# Predictions of a model fitted to DFT (not simulated directly)

La6InSn2 (P-62m) by ML-r2SCAN -> DOS(E$_{F}$) 0.589 per eV per atom
CrC31P32 (Pm-3m) by ML-PBEsol -> DOS(E$_{F}$) 0.159 per eV per atom
Nb$_{7}$Pt (Pm-3) by ML-r2SCAN -> DOS(E$_{F}$) 1.01 per eV per atom
ScTa7Co3B16 (C2) by ML-r²SCAN+rVV10 -> DOS(E$_{F}$) 0.253 per eV per atom